Within ML-r²SCAN+rVV10 with HSE06 band edges, 1L-InSe supported on Ru(11$\bar{2}$0) (remark: this method failed a lab check) is found to have an n-SBH of 1.03 eV.